ML-r2SCAN and r2SCAN+rVV10 predicts that MgBeSe2 in P3m1 has a static dielectric constant κ of 7.8.